Compound  Symmetry  System  Method  Formation energy of a pair of neighbouring anti-site defects [eV]
Cu4HfMn  F-43m, no. 216  paired Mn-on-Cu and Cu-on-Mn antisites, charge: 0  ML-r2SCAN  0.51
Ba2Bi23Ta2  P63/mmc, no. 194  paired Bi-on-Ta and Ta-on-Bi antisites, charge: 0  ML-r2SCAN  1.91
Ag6Sc2Zr  C2/m, no. 12  paired Zr-on-Ag and Ag-on-Zr antisites, charge: 0  ML-r2SCAN  1.18
NdRh3Si2  Imma  Si and Nd on each other's sites, charge: 0  ML-r2SCAN  4.88
Bi2PtY5  Pnma, no. 62  paired Y-on-Pt and Pt-on-Y antisites, charge: 0  ML-r2SCAN  3.34
Co5HgY12  Immm, no. 71  paired Hg-on-Co and Co-on-Hg antisites, charge: 0  ML-r2SCAN  0.45
Ge5W  P6322, no. 182  paired Ge-on-W and W-on-Ge antisites, charge: 0  ML-r2SCAN  2.93
GaMn3RuSb5  Cmmm, no. 65  paired Sb-on-Ru and Ru-on-Sb antisites, charge: 0  ML-r2SCAN  2.41
MoPt2V  P4/mmm, no. 123  paired Pt-on-Mo and Mo-on-Pt antisites, charge: 0  ML-r2SCAN  0.99
Nb3Pd17SSe6  Cmmm, no. 65  paired Nb-on-Pd and Pd-on-Nb antisites, charge: 0  ML-r2SCAN  1.72
Hf3O8Ti  I-42m, no. 121  paired Ti-on-Hf and Hf-on-Ti antisites, charge: 0  ML-r2SCAN  0.39
O2SZn3  P3, no. 143  paired S-on-Zn and Zn-on-S antisites, charge: 0  ML-r2SCAN  6.34
VGaGe  P4/nmm  Ga and Ge on each other's sites, charge: 0  ML-r2SCAN  0.21
RuW  Pm-3m, no. 221  paired Ru-on-W and W-on-Ru antisites, charge: 0  ML-r2SCAN  -0.02
Mn6O29Ru6Sr11  P321, no. 150  paired Sr-on-Ru and Ru-on-Sr antisites, charge: 0  ML-r2SCAN  3.55
Cd4HgS5  P-3m1  Cd and Hg on each other's sites, charge: 0  ML-r2SCAN  -0.08